Estimated by a model fitted to DFT

- 3C-SiC, complex of the O_i defect and one In atom in place of a host C atom at nearest-neighbour separation: ML-HSE06 stabilization energy of the pair in In_C(-1) + O_i(0) → In_C–O_i(-1) 0.17 eV